Calculated results with some random noise added

A Fe–Sn defect pair (Fe_Ga–Sn_Ga) in β-gallium(III) oxide (space group C2/m, No. 12) was studied in approximate HSE, where its binding energy (positive if they attract) (Fe_Ga(0) + Sn_Ga(+1) → Fe_Ga–Sn_Ga(+1)) equals 0.03 eV.

Cu interstitial migration in hexagonal boron nitride (1+ charge state) was studied in approximate HSE (remark: The lowest form's or the saddle's largest moves, in the smaller cell and then in HSE06, add up to over 0.8 Å, so HSE06's value is less sure), where its migration barrier (within the (0 0 1) plane) equals 0.11 eV.

An Au–In defect pair (Au_Si–In_Si) in silicon-I was studied in approximate HSE, where its transition level above valence band (+1/0) equals 0.58 eV.

A Ga–vacancy defect pair (Ga_Al–V_O) in alpha-aluminum oxide (space group R-3c, No. 167) was studied in approximate HSE, where its transition level below conduction band (-1/-2) equals 0.16 eV.

Within approximate HSE, C on N's site next to F on N's site in wurtzite GaN (space group P63mc) is found to have a transition level above valence band (+2/+1) of -0.43 eV.

P interstitial migration in cuprite copper(I) oxide (1- charge state) was studied in approximate r²SCAN (remark: 1 of the search's elastic bands or relaxations gave no result, which could hide a lower path; In r2SCAN the search met a form with two or more host atoms on other elements' sites, 1.6 eV under the path's top; The lowest form's or the saddle's largest moves, in the smaller cell and then in HSE06, add up to over 0.8 Å, so HSE06's value is less sure), where its migration barrier (in all three dimensions) equals 1.15 eV.

Within approximate HSE, a Cl–P defect pair (Cl_C–P_C) in 4H-silicon carbide (space group P6_3mc, No. 186) is found to have a transition level above valence band (+2/+1) of 2.71 eV.

An Al–Zr defect pair (Al_La–Zr_La) in hexagonal lanthana (space group P-3m1, No. 164) was studied in approximate HSE (remark: the host may rearrange around Al_La–Zr_La(+2)), where its binding energy (positive if they attract) (Al_La(+1) + Zr_La(+1) → Al_La–Zr_La(+2)) equals 0.51 eV.